Predictions of a model fitted to DFT for real and hypothetical materials (not calculations).

With ML-r2SCAN+rVV10 with HSE06 band edges, we obtain for S vacancy in Zn4Ga3P4Se4S12 in P21/c (remark: further charges may be stable) a (1+/0) defect level above the top of the valence band of 0.39 eV.

With ML-DFT-HSE06, we obtain for a native Ba interstitial in BaZrS3 in Pnma, no. 62 (remark: further charges may be stable) a (1+/0) defect level above the top of the valence band of 1.83 eV.